# Learned estimates of DFT results for real and hypothetical materials (not calculations)

Task: estimate the ML-DFT (r2SCAN) result for CaGa2 [P63/mmc].
Answer: imaginary part of the dielectric function at 633 nm 43.1

Q: What does ML-DFT (r2SCAN) give for Mn$_2$Pd$_5$Si [Pbam, orthorhombic]?
A: The imaginary part of the dielectric function at 633 nm is 25.9.